Predictions of a model fitted to DFT for real and hypothetical materials (not calculations)

ML-r²SCAN run on ThGaSi (I4_1md, tetragonal) finished: estimated Eg = 0.00 eV
ML-r²SCAN with hybrid band edges run on 4H-SiC–amorphous Zn2Ga2O5 interface (remark: a learned potential made the glass; this method failed a lab check) finished: conduction-band offset ΔEc (Zn2Ga2O5 relative to 4H-SiC) = -1.35 eV
ML-r²SCAN, quasi-harmonic to first order run on ZrRhPd (Cmmm, orthorhombic) finished: mean linear thermal expansion coefficient at 300 K from r2SCAN = 9.5 ppm/°C
ML-r²SCAN+rVV10 run on Cr(110) on Pd-ended PdCoO2(0001) (delafossite structure) (remark: this method failed a lab check) finished: ideal work of separation = 5.32 J/m²